Machine-learning estimates, not calculations

ML-predicted HSE run on HfO2 (space group Pca2_1, orthorhombic), P(Hf)–Mg(Hf) pair (remark: shallow levels aren't counted) finished: ε(1+/1-) − Ev = 1.35 eV